ML-DFT-r2SCAN gives Bi and Sn on each other's sites in Ra4SnBi (I4mm) (charge: 0) an energy to exchange two nearby atoms of -0.1 eV.
ML-DFT-r2SCAN predicts that Pu and I on each other's sites in PuNI (Cmmm) (charge: 0) has an energy to exchange two nearby atoms of 5.6 eV.
ML-DFT-r2SCAN predicts that the silicon–molybdenum anti-site defect pair in Mo₂SiO₅ (P-1, triclinic) (charge: 0) has an energy to exchange two nearby atoms of 3.9 eV.
ML-DFT-r2SCAN gives the scandium–thallium anti-site defect pair in Sc₃TlO₅ (Cmcm, orthorhombic) (charge: 0) an energy to exchange two nearby atoms of 2.9 eV.
ML-DFT-r2SCAN predicts that the strontium–tantalum anti-site defect pair in alpha-Ta₂SrO₆ (charge: 0) has an energy to exchange two nearby atoms of 5.6 eV.
ML-r2SCAN+rVV10 gives the lead–mercury anti-site defect pair in HgPb₂GeSe₄ (I-42m, tetragonal) (charge: 0) an energy to exchange two nearby atoms of 0.4 eV.
ML-r2SCAN+rVV10 predicts that Be and Hg on each other's sites in HgBeTe2 (I-42d) (charge: 0) has an energy to exchange two nearby atoms of 0.5 eV.
ML-DFT-r2SCAN predicts that the iron–magnesium anti-site defect pair in Fe₄MgCaTe₈ (P2₁/m, monoclinic) (charge: 0) has an energy to exchange two nearby atoms of 0.6 eV.
ML-DFT-r2SCAN predicts that the aluminum–palladium anti-site defect pair in Al₄CuPd₂ (P4/mmm, tetragonal) (charge: 0) has an energy to exchange two nearby atoms of 1.4 eV.
ML-DFT-r2SCAN gives the nickel–platinum anti-site defect pair in PtNi₇ (Fm-3m, cubic) (charge: 0) an energy to exchange two nearby atoms of -0.1 eV.
ML-DFT-r2SCAN predicts that the cobalt–aluminum anti-site defect pair in AlGaCo (Cmcm, orthorhombic) (charge: 0) has an energy to exchange two nearby atoms of 1.9 eV.
ML-r2SCAN+rVV10 predicts that the lithium–barium anti-site defect pair in BaLi₂SiTe₄ (I-42m, tetragonal) (charge: 0) has an energy to exchange two nearby atoms of 1.6 eV.
ML-DFT-r2SCAN gives Nb and Ni on each other's sites in Ac3NiNb2N (Fd-3m) (charge: 0) an energy to exchange two nearby atoms of 1.8 eV.
ML-DFT-r2SCAN predicts that the aluminum–antimony anti-site defect pair in Sb₂Al (Pnma, orthorhombic) (charge: 0) has an energy to exchange two nearby atoms of 1.5 eV.
ML-DFT-r2SCAN gives Si and V on each other's sites in VSi (I41md) (charge: 0) an energy to exchange two nearby atoms of 3.6 eV.
ML-DFT-r2SCAN gives the strontium–silicon anti-site defect pair in cubic perovskite SrSiO₃ (charge: 0) an energy to exchange two nearby atoms of 8.0 eV.
ML-DFT-r2SCAN gives Au and Pt on each other's sites in Y8PtAu2 (C2/m) (charge: 0) an energy to exchange two nearby atoms of 0.2 eV.
ML-DFT-r2SCAN gives Ca and Rh on each other's sites in CaRh4S7 (C2/c) (charge: 0) an energy to exchange two nearby atoms of 2.7 eV.
ML-DFT-r2SCAN gives the cobalt–titanium anti-site defect pair in ordered Ti₂Co₃Se₀.₂₅S₁.₇₅ (I4mm, tetragonal) (charge: 0) an energy to exchange two nearby atoms of 1.5 eV.
ML-DFT-r2SCAN predicts that Hf and Os on each other's sites in HfOsSi (P-62m) (charge: 0) has an energy to exchange two nearby atoms of 2.8 eV.
ML-DFT-r2SCAN predicts that the copper–indium anti-site defect pair in InCuLa (P-62m, hexagonal) (charge: 0) has an energy to exchange two nearby atoms of 0.8 eV.
ML-DFT-r2SCAN predicts that the calcium–tin anti-site defect pair in Sn₄Ca₅ (C2/m, monoclinic) (charge: 0) has an energy to exchange two nearby atoms of 2.3 eV.
ML-DFT-r2SCAN predicts that the mercury–aluminum anti-site defect pair in Al₂Hg₃Se₆ (R3, rhombohedral) (charge: 0) has an energy to exchange two nearby atoms of 0.7 eV.
ML-DFT-r2SCAN predicts that the rhodium–aluminum anti-site defect pair in ordered RhIn₀.₅Al₀.₅ (P4/mmm, tetragonal) (charge: 0) has an energy to exchange two nearby atoms of 3.1 eV.
ML-DFT-r2SCAN gives Pt and Ru on each other's sites in VRuPt2 (Pmmn) (charge: 0) an energy to exchange two nearby atoms of 0.1 eV.
ML-DFT-r2SCAN predicts that the europium–strontium anti-site defect pair in SrEu₂Ge₃F₁₄ (C2/c, monoclinic) (charge: 0) has an energy to exchange two nearby atoms of 0.4 eV.
ML-DFT-r2SCAN predicts that the titanium–bismuth anti-site defect pair in BiTiSb (Ima2, orthorhombic) (charge: 0) has an energy to exchange two nearby atoms of 2.5 eV.
ML-DFT-r2SCAN predicts that the actinium–yttrium anti-site defect pair in AcYO₃ (Pnma, orthorhombic) (charge: 0) has an energy to exchange two nearby atoms of 1.7 eV.
ML-DFT-r2SCAN gives Zr and Sn on each other's sites in Zr10Sn7 (P-31m) (charge: 0) an energy to exchange two nearby atoms of 2.7 eV.
ML-DFT-r2SCAN predicts that the gallium–scandium anti-site defect pair in GaScBe₂O₅ (F-43m, cubic) (charge: 0) has an energy to exchange two nearby atoms of 0.4 eV.
ML-DFT-r2SCAN predicts that the indium–palladium anti-site defect pair in In₃Pd₂ (R3m, rhombohedral) (charge: 0) has an energy to exchange two nearby atoms of 1.5 eV.
ML-DFT-r2SCAN predicts that the aluminum–magnesium anti-site defect pair in S phase (Al₂CuMg) (charge: 0) has an energy to exchange two nearby atoms of 0.9 eV.